Task: estimate the ML-r²SCAN result for Ba₃O₁₂W₂Zn₃ [Fm3̄m] (T = 300 K).
Answer: κph with boundary scattering for 100 nm grains 1.9 W/(m·K)

Q: What does ML-HSE give for C11H14Ag2I3NMg2 [P-1]?
A: The predicted minimum direct band gap with spin-orbit coupling is 3.8 eV.

Task: estimate the ML-r²SCAN+rVV10 result for KNaHg2I6 [R3].
Answer: predicted fundamental gap including spin–orbit effects 1.8 eV

Task: estimate the ML-r²SCAN result for AlSiZr₂ [P2₁/m].
Answer: interband contribution to ε2 at 2 eV 18

Task: estimate the ML-r²SCAN result for Ag₆Mg₅Mn [Immm].
Answer: C33 116 GPa

Task: estimate the ML-r²SCAN result for Mn₂V₁₃ [P1̄].
Answer: Pugh's ratio B/G 3.7

Task: estimate the ML-r²SCAN+rVV10 shifted to the HSE06 gap result for C₂₆H₂₂Mg₂F₁₄O₄Te₂ [P1].
Answer: lowest photon energy with direct absorption coefficient α_dir ≥ 10 μm⁻¹ 4.4 eV

Q: What does ML-r²SCAN+rVV10 give for Bi₂CrLa₆Se₃ [C2/m]?
A: The transverse speed of sound is 2.1 km/s.

Task: estimate the ML-r²SCAN result for Ca₂O₃Zn [Pnma] (T = 300 K).
Answer: κ_lat 5 W/(m·K)

Task: estimate the ML-r²SCAN result for FeGe₄Pt [Cmmm].
Answer: interband contribution to ε2 at 1.5 eV 25

Task: estimate the ML-r²SCAN result for Br₆CeCu [C2/m].
Answer: r2SCAN Eg w/o SOC 0.7 eV

Q: What does ML-r²SCAN+rVV10 give for the Mg (0001)–MgTiO₃ (101̄4) (ilmenite structure) interface (remark: this method failed a lab check)?
A: The work of adhesion (capped at twice the metal surface energy) is 0.9 J m⁻².

Task: estimate the ML-r²SCAN result for Ta2ZnIn3 [P63/mmc].
Answer: DOS at EF 0.30 per eV per atom

Q: What does ML-r²SCAN+U give for FeGaO₆Te [C2/c]?
A: The vibrational contribution to the free energy at 600 K is -22 meV/atom.

Q: What does ML-r²SCAN+SOC give for C₁₃Co₆O₁₂S₂ [Cc]?
A: The r2SCAN Eg w/ SOC is 1.9 eV.

Q: What does ML-r²SCAN give for the (010) surface of Cu2LaSiSe4 [Pmn21]?
A: The mean of the two principal surface stresses (tension positive) is 0.5 N/m.

Q: What does ML-r²SCAN give for Sc9ZnGa6Pd2 [P-1]?
A: The absorption cross section per unit volume of a small sphere in water from 700 to 1350 nm is 4.8 μm²/μm³.

Q: What does ML-r²SCAN give for F₂Se₃SnSr₂ [Pnma] (T = 300 K)?
A: The median heat-carrier MFP is 14 nm.

Task: estimate the ML-r²SCAN result for Ni₁₄SiZn [I4/mmm].
Answer: A^U 0.9

Task: estimate the ML-r²SCAN+rVV10 shifted to the HSE06 gap result for H₁₀InN₂O₄Sn₁₃ [P2₁].
Answer: lowest photon energy with direct absorption coefficient α_dir ≥ 10 μm⁻¹ 2.1 eV

Task: estimate the ML-r²SCAN result for CaNpO₃ [C2/m].
Answer: r2SCAN Eg w/o SOC 1.3 eV

Q: What does ML-r²SCAN+rVV10 give for As₇In₃₂P₂₄Pt [Cmm2]?
A: The Pugh's ratio B/G is 2.3.

Task: estimate the ML-r²SCAN+U result for Ca5TiO6 [C2/m].
Answer: vibrational contribution to the free energy at 1000 K -231 meV/atom

Q: What does ML-r²SCAN give for Ho₁₂La₁₈Ni₅Pt₂₅ [I4/m]?
A: The B is 89 GPa.

Task: estimate the ML-GGA-PBEsol result for Ga₂Mg₄O₁₁Tl₃ [R3̄m].
Answer: volume per atom 12 Å3/atom

Task: estimate the ML-r²SCAN+rVV10 result for Co₃NiS₈ [C2/m].
Answer: interband contribution to ε2 at 3 eV 12

Q: What does ML-r²SCAN+U shifted to the HSE06 gap give for Cu₂F₁₂GeSn [P1̄]?
A: The linear absorption coefficient (direct transitions, 589 nm) is 0 per μm.

Task: estimate the ML-r²SCAN result for LiGdO2 [Pnma] (at 300 K).
Answer: κph with boundary scattering for 100 nm grains 3.2 W/(m·K)

Q: What does ML-r²SCAN+rVV10 give for the CoAl (110)–Ni₂Si (101) (Co2Si structure) interface (remark: this method failed a lab check)?
A: The equilibrium contact angle is 63 degrees.

Task: estimate the ML-r²SCAN result for Mg₃P₂Rh₅ [P4/mbm].
Answer: interband contribution to ε2 at 0.5 eV 57

Q: What does ML-r²SCAN give for Al₈Ga₂Pt [C2/m]?
A: The minimum principal-axis bare plasma energy ħω_p,min is 5.7 eV.

Q: What does ML-r²SCAN give for a neutral Ti-site vacancy in LaSi₂Ti [Cmcm] (under titanium-rich conditions)?
A: The change in net magnetic moment is 0.0 μB.